Surrogate-model predictions

compound & space group & case & theory & remark & result \\
\hline
ZrN & Fm$\bar{3}$m, cubic & nitrogen-vacancy-assisted migration of nitrogen-site arsenic, rock-salt & estimated DFT-r2SCAN & - & migration barrier 3.88 eV \\
2H-WSe$_2$ & P6$_3$/mmc, hexagonal & phosphorus–chromium complex ($\mathrm{P_{Se}}$–$\mathrm{Cr_{i}}$) & ML-predicted DFT-HSE06 & shallow levels aren't counted & (+/0) thermodynamic transition level above the valence band edge 1.23 eV \\
α-quartz SiO$_2$ & P3$_2$21, trigonal & carbon–antimony complex ($\mathrm{C_{Si}}$–$\mathrm{Sb_{Si}}$) & ML-estimated DFT-HSE06 & - & complex binding energy (positive = bound) for $\mathrm{C_{Si}}^{0}$ + $\mathrm{Sb_{Si}}^{-}$ → ($\mathrm{C_{Si}}$-$\mathrm{Sb_{Si}}$)$^{-}$ 1.49 eV \\
3C-SiC & - & arsenic–nitrogen complex ($\mathrm{As_{Si}}$–$\mathrm{N_{C}}$) & ML-predicted DFT-HSE06 & shallow levels aren't counted & (2+/0) thermodynamic transition level above the valence band edge 1.53 eV \\
Si & - & defect pair of a phosphorus substitutional and interstitial vanadium & ML-DFT-HSE06 & - & complex binding energy (positive = bound) for neutral defects 0.51 eV \\
alpha-SnO & P4/nmm & La on Sn's site next to interstitial Cu & estimated DFT-HSE06 & - & complex binding energy (positive = bound) for $\mathrm{La_{Sn}}^{+}$ + $\mathrm{Cu_{i}}^{+}$ → ($\mathrm{La_{Sn}}$-$\mathrm{Cu_{i}}$)$^{2+}$ -0.04 eV \\
ordered Hf$_{0.5}$Zr$_{0.5}$O$_2$ & Pc, monoclinic & antimony–strontium complex ($\mathrm{Sb_{Zr}}$–$\mathrm{Sr_{Hf}}$), an ordered alloy & ML-predicted DFT-HSE06 & shallow levels aren't counted & (-/3-) thermodynamic transition level above the valence band edge 4.2 eV \\
AlN & - & phosphorus–tantalum complex ($\mathrm{P_{Al}}$–$\mathrm{Ta_{Al}}$) & ML-estimated DFT-HSE06 & shallow levels aren't counted & (4+/3+) thermodynamic transition level above the valence band edge 2.53 eV \\
ZnTe & F-43m & Re on Zn's site next to Zr on Zn's site & surrogate DFT-HSE06 & - & complex binding energy (positive = bound) for $\mathrm{Re_{Zn}}^{0}$ + $\mathrm{Zr_{Zn}}^{+}$ → ($\mathrm{Re_{Zn}}$-$\mathrm{Zr_{Zn}}$)$^{+}$ 0.5 eV \\
TiO2 & P42/mnm & P migration by the interstitial mechanism, rutile, charge +3 & ML-predicted DFT-r2SCAN & - & migration barrier 1.41 eV \\
GaN & - & silicon–vacancy complex ($\mathrm{Si_{N}}$–$\mathrm{V_{Ga}}$) & ML-predicted DFT-HSE06 & - & complex binding energy (positive = bound) for $\mathrm{Si_{N}}^{+}$ + $\mathrm{V_{Ga}}^{+}$ → ($\mathrm{Si_{N}}$-$\mathrm{V_{Ga}}$)$^{2+}$ 6.1 eV \\
ZnGaInO$_4$ & P2/m, monoclinic & silicon–zirconium complex ($\mathrm{Si_{Zn}}$–$\mathrm{Zr_{Ga}}$), an ordered alloy & surrogate DFT-HSE06 & - & complex binding energy (positive = bound) for neutral defects -0.45 eV \\
monoclinic Ga$_2$O$_3$ & - & nitrogen–silicon complex ($\mathrm{N_{O}}$–$\mathrm{Si_{O}}$) & surrogate DFT-HSE06 & shallow levels aren't counted & (+/-) thermodynamic transition level above the valence band edge 3.07 eV \\
alpha-quartz GeO2 & P3121 & Mg on Ge's site next to Si on Ge's site & ML-DFT-HSE06 & shallow levels aren't counted & (+/0) thermodynamic transition level above the valence band edge 0.85 eV \\
GaP & - & iron–lithium complex ($\mathrm{Fe_{Ga}}$–$\mathrm{Li_{i}}$) & ML-estimated DFT-HSE06 & shallow levels aren't counted & (+/0) thermodynamic transition level above the valence band edge 0.37 eV \\
diamond (C) & - & fluorine–oxygen complex ($\mathrm{F_{C}}$–$\mathrm{O_{C}}$) & ML-predicted DFT-HSE06 & - & complex binding energy (positive = bound) for $\mathrm{F_{C}}^{-}$ + $\mathrm{O_{C}}^{-}$ → ($\mathrm{F_{C}}$-$\mathrm{O_{C}}$)$^{2-}$ 4.51 eV \\
θ-Al2O3 & C2/m & Mg on Al's site next to interstitial Cr & estimated DFT-HSE06 & - & complex binding energy (positive = bound) for E$_F$ at the CBM 0.13 eV \\
InP & - & arsenic–lithium complex ($\mathrm{As_{In}}$–$\mathrm{Li_{In}}$) & surrogate DFT-HSE06 & - & complex binding energy (positive = bound) for $\mathrm{As_{In}}^{+}$ + $\mathrm{Li_{In}}^{2-}$ → ($\mathrm{As_{In}}$-$\mathrm{Li_{In}}$)$^{-}$ 0.7 eV \\
SnO2 & P42/mnm & Nb migration by the interstitial mechanism, rutile, charge +3 & ML-estimated DFT-r2SCAN & - & migration barrier 1.49 eV \\
cuprite (Cu$_2$O) & - & cadmium–vacancy complex ($\mathrm{Cd_{Cu}}$–$\mathrm{V_{O}}$) & ML-DFT-HSE06 & - & complex binding energy (positive = bound) for $\mathrm{Cd_{Cu}}^{-}$ + $\mathrm{V_{O}}^{0}$ → ($\mathrm{Cd_{Cu}}$-$\mathrm{V_{O}}$)$^{-}$ 0.57 eV \\
monoclinic HfO2 & P21/c & Te on O's site next to a vacancy of O & ML-predicted DFT-HSE06 & shallow levels aren't counted & (+/0) thermodynamic transition level above the valence band edge 4.31 eV \\
zinc-blende SiGe & F-43m & Pd on Si's site next to a vacancy of Si, an ordered alloy & ML-predicted DFT-HSE06 & - & complex binding energy (positive = bound) for $\mathrm{Pd_{Si}}^{+}$ + $\mathrm{V_{Si}}^{0}$ → ($\mathrm{Pd_{Si}}$-$\mathrm{V_{Si}}$)$^{+}$ 0.64 eV \\
cubic Y$_2$O$_3$ & - & chlorine–selenium complex ($\mathrm{Cl_{O}}$–$\mathrm{Se_{O}}$) & ML-estimated DFT-HSE06 & - & complex binding energy (positive = bound) for E$_F$ at midgap 0.32 eV \\
In$_2$O$_3$ & Ia$\bar{3}$, cubic & phosphorus diffusing interstitially, bixbyite, 3+ charge state & ML-DFT-HSE06 & - & migration barrier 1.61 eV \\